Estimates, from a fitted model

Columns: ML-estimated highest phonon frequency [cm⁻¹]; ML-estimated elastic modulus [GPa]; ML-estimated formation enthalpy per atom [eV per atom]; ML-estimated volume per atom [Å³ per atom]
EuCo2N2 is 580 160 -0.61 12.51
GdMoS4Cl (C2/m) is 490 44 -1.31 24.1
CrSCl is 390 49 -1.16 20.0
NiY2Se4 is 250 76 -1.57 22.9
Zr3Te2 is 220 90 -0.89 24.8
KMgO5 is 1000 53 -1.21 13.98
VFeTeO7 is 930 120 -1.71 12.68
Ba2ScFeO5 is 720 130 -2.97 15.45
CaSb12Ru4 is 240 130 -0.32 23.4
Cu0.1Cd0.9Br2 is 210 23 -0.99 29.2
NiP2O6 is 1300 130 -2.20 11.40
CsCdI3 is 150 17 -1.18 42.2
Cs2EuI4 (P4/mmm, tetragonal) is 120 15 -1.80 52.0
MnGeS3 (R-3, rhombohedral) is 410 56 -0.70 20.6
Cs3AuO3 is 630 26 -1.21 26.1
La0.8Pr0.2Cl3 is 250 41 -2.76 26.8